Predictions of a model fitted to DFT for real and hypothetical materials (not simulated directly):

ML-r2SCAN+rVV10 run on cubic ZrO2(111)/orthorhombic RuB2(110), fit 3 (remark: this method failed a lab check) finished: interface separation energy = 1.71 J/m^2
ML-r2SCAN run on In3GeP2(100) [I-4m2, no. 119] finished: surface formation energy = 0.59 J/m^2
ML-r2SCAN run on Y2ThSc4V2C3 [P6_3/mmc, no. 194] finished: Drude plasma energy ħΩ_p = 1.83 eV
ML-r2SCAN run on ZnF2(111) [P1, no. 1], from the bulk band edges finished: ionisation energy = 9.07 eV
ML-r2SCAN with HSE06 band edges run on CuCdGaS3 [Cm, no. 8], magnesium at the copper position (remark: further charges may be stable) finished: ε(0/1+) − Ev = 1.37 eV
ML-LDA run on Nb2O2(SO4)3 [Pna2_1, no. 33] finished: predicted band-gap energy = 2.98 eV
ML-HSE06 run on Zr2(CN2)N2(001) [P-42m, no. 111], from the bulk band edges finished: ionisation energy = 6.97 eV
ML-r2SCAN run on Ba2Y3Ge2O8F5 [Pba2, no. 32] finished: conduction-band effective mass = 0.55 mₑ
ML-HSE06 + SOC run on In0.3125Al0.6875As0.875P0.125/In0.5Al0.375Ga0.125As on InAs(001) (remark: this method failed a lab check) finished: electron barrier from the first layer into the second layer = -0.43 eV
ML-r2SCAN run on KBa15Sr7LaAs16(210) [P1, no. 1] finished: surface formation energy = 0.56 J/m^2
ML-r2SCAN run on Ni3SrMg4F16 [Cm] finished: hole effective mass mp* = 25.8 mₑ
ML-HSE06 run on Sr3Mg6Ti2BiO11 [P-3, no. 147] finished: predicted band-gap energy = 0.29 eV